Calculated results with some random noise added

Formula	Symmetry	System	Theory	Remark	E_bind (energy released on pairing) for (C_{O}-In_{Hf})[+5] from C_{O}[+6] + In_{Hf}[-1] [eV]
monoclinic hafnia	P2_1/c	In–C defect pair (InHf–CO)	approximate hybrid DFT (HSE06)	the host may rearrange around C_O–In_Hf(+5); the host may rearrange around C_O(+6); C_O(+6) may not be converged	2.24